amorphous Ge57Sb11Sn11Te21 by ML-r2SCAN+rVV10 (remark: a learned potential made the glass) → CN_avg 3.5
Ga2N5 [C2/m] by ML-r2SCAN with spin–orbit coupling → conduction-band spin splitting Δ_c 0.0 meV
Fe3GaO6 [R-3], at 300 K by ML-r2SCAN+U → lattice thermal conductivity (k_L) 10.2 W/m-K
AlTaO4 [C2/c] by ML-DFT (r2SCAN) → optical polarizability 7.6 Å³ per formula unit
Ga2RhNiCo2Mn2 [P-4m2] by ML-DFT (r2SCAN) → charge-current spin polarization P_j 71 %
Fe3MnBi2BaNaO10 [Imm2] by ML-DFT (r2SCAN) → max. atomic moment 3.81 μB
ordered Zr0.75Ti0.25O2 [P1] by ML-DFT (r2SCAN) → frequency of the highest polar LO mode 818 cm^-1
Pnma SrCaSn(100) on Pm-3m LaAlO3(100), fit 2 by ML-r2SCAN+rVV10 with HSE06 band edges → CBO (SrCaSn − LaAlO3) 0.00 eV
FeLiBrO3 [C2/m] by ML-r2SCAN+U shifted to the HSE06 gap → index of refraction n for 589 nm light 2.35
titanium aluminide (101) grown on OsAl2 (101), lattice match 3 by ML-r2SCAN+rVV10 → d_min (film–substrate) 2.49 Å
FeNiGe [Pnma] by ML-DFT (r2SCAN) → lowest free-carrier plasma energy 2.17 eV
octalithium plumbate (Li8PbO6) [R-3] by ML-hybrid DFT (HSE06) → n_max − n_min 0.042
Ge4O5N2 [I4cm] by ML-DFT (r2SCAN) → largest shear component of the piezoelectric strain tensor 1.79 pC/N
Sn2PbO6 [C2/m] by ML-DFT (r2SCAN) → RI 2.22
CrCo2GeO6 [R3] by ML-r2SCAN+U → Poisson's ratio 0.286
TbCu3Co4O12 [Im-3] by ML-DFT (r2SCAN) (remark: 4f moments left out) → total magnon bandwidth W_mag 39 meV